Surrogate-model predictions

surrogate r2SCAN+rVV10 gives Pnma FeB(210) on Fm-3m SrO(100) (remark: this method failed a lab check: work of separation) a work of separation W_sep of 0.9 J/m2. surrogate r2SCAN+rVV10 predicts that the lanthanum oxyfluoride (101) [P4/nmm]/Ba₂NF(0001) [R3̄m] interface has a work of separation W_sep of 0.9 J/m2. surrogate r2SCAN+rVV10 predicts that cobalt aluminide (110)/bismuth oxide (010) (remark: this method failed a lab check: a work of adhesion's change between two substrates) has a work of separation W_sep of 1.2 J/m2. surrogate r2SCAN+rVV10 predicts that the copper gallium sulfide (110) [I4̄2d]/Y₃TaO₇(100) [C222₁] interface has a work of separation W_sep of 1 J/m2. surrogate r2SCAN+rVV10 gives the dinickel boride (110) [I4/mcm]/potassium tetrachloropalladate(II) (201) [P4/mmm] interface (remark: this method failed a lab check: work of separation) a work of separation W_sep of 1.2 J/m2. surrogate r2SCAN+rVV10 predicts that the LaGa₂(0001) [P6/mmm]/molybdenum dioxide (101) [P4₂/mnm] interface has a work of separation W_sep of 3 J/m2. surrogate r2SCAN+rVV10 gives the ScPt(110) [Pm3̄m]/titanium dioxide (101) [I4₁/amd] interface (remark: this method failed a lab check: work of separation) a work of separation W_sep of 1.7 J/m2. surrogate r2SCAN+rVV10 predicts that titanium(0001)/Al-terminated lithium aluminate (101) (remark: this method failed a lab check: a work of adhesion's change between two substrates) has a work of separation W_sep of 2.6 J/m2.